Neural-network predictions for possibly hypothetical materials

Compound & Functional & Remark & Formation energy [eV/atom] \\
\hline
amorphous P50Ni50 & ML-DFT (r2SCAN) & a learned potential made the glass & -0.24 \\
(SiO$_{2}$)$_{0.686}$(B$_{2}$O$_{3}$)$_{0.183}$(SrO)$_{0.13}$ glass & ML-r2SCAN+rVV10 & a learned potential made the glass & -2.89 \\
Ge$_{8}$Sb$_{18}$Se$_{74}$ glass & ML-r2SCAN+rVV10 & a learned potential made the glass & -0.09 \\
(BaO)$_{0.913}$(Al$_{2}$O$_{3}$)$_{0.087}$ glass & ML-r2SCAN+rVV10 & a learned potential made the glass & -2.94 \\
(ZnO)$_{0.63}$(SnO$_{2}$)$_{0.37}$ glass & ML-r2SCAN+rVV10 & a learned potential made the glass & -1.65 \\
Sb$_{21}$P$_{56}$Te$_{23}$ glass & ML-r2SCAN+rVV10 & a learned potential made the glass & 0.13 \\
non-crystalline W$_{51}$Mo$_{33}$B$_{16}$ & ML-DFT (r2SCAN) & a learned potential made the glass & 0.23 \\
(La$_{2}$O$_{3}$)$_{0.92}$(Nb$_{2}$O$_{5}$)$_{0.08}$ glass & ML-r2SCAN+rVV10 & a learned potential made the glass & -3.63 \\
Ge$_{42}$As$_{4}$Se$_{54}$ glass & ML-r2SCAN+rVV10 & a learned potential made the glass & -0.14 \\
(GeO$_{2}$)$_{0.621}$(Al$_{2}$O$_{3}$)$_{0.211}$(TiO$_{2}$)$_{0.137}$(Bi$_{2}$O$_{3}$)$_{0.031}$ glass & ML-r2SCAN+rVV10 & a learned potential made the glass & -2.33 \\
amorphous Hf39As32Sb29 & ML-r2SCAN+rVV10 & a learned potential made the glass & -0.56 \\
Ge$_{38}$Sb$_{14}$Se$_{15}$S$_{33}$ glass & ML-r2SCAN+rVV10 & a learned potential made the glass & -0.13 \\
amorphous Si54Ca21Fe16B9 oxynitride with 43% N & ML-r2SCAN+rVV10 & a learned potential made the glass & -2.09 \\
non-crystalline W$_{80}$Al$_{20}$ (at.%) & ML-DFT (r2SCAN) & a learned potential made the glass & 0.31 \\
Ga$_{24}$S$_{76}$ glass & ML-r2SCAN+rVV10 & a learned potential made the glass & -0.31 \\
amorphous B58Mo29Zr13 oxide & ML-r2SCAN+rVV10 & a learned potential made the glass & -2.58 \\
amorphous B85N15 at 1.775 g/cm³ & ML-r2SCAN+rVV10 & a learned potential made the glass & 0.02 \\
W$_{39}$Al$_{11}$B$_{35}$Te$_{15}$ glass & ML-DFT (r2SCAN) & a learned potential made the glass & 0.07 \\
amorphous Zn47Si28Ti13Hf12 oxide & ML-r2SCAN+rVV10 & a learned potential made the glass & -2.61 \\
Mo$_{79}$Co$_{4}$Ge$_{7}$N$_{10}$ glass & ML-DFT (r2SCAN) & a learned potential made the glass & 0.14 \\
Ga$_{42}$Te$_{58}$ glass & ML-r2SCAN+rVV10 & a learned potential made the glass & -0.28 \\
(CaO)$_{0.57}$(SiO$_{2}$)$_{0.43}$ glass & ML-r2SCAN+rVV10 & a learned potential made the glass & -3.24 \\
amorphous Mg38Al31Fe31 oxide & ML-r2SCAN+rVV10 & a learned potential made the glass & -2.77 \\
amorphous Se59Ge22Al19 oxide & ML-r2SCAN+rVV10 & a learned potential made the glass & -1.57 \\